compound & space group & case & method & valence band maximum below the vacuum level [eV] \\
\hline
Zn12BSc3Sb8Te10 & P21212 & (001) surface & ML-r²SCAN+rVV10 & 4.9 \\